# Values estimated by a neural network for real and hypothetical materials

ML-r2SCAN+rVV10 run on K3AsS3 [P2_13, #198], calculated at 300 K finished: four phonon percent of heat carrying phonons scattering = 14.8
ML-DFT (r2SCAN) run on K3P [Fm-3m, #225] finished: estimated least direct gap = 1.25 eV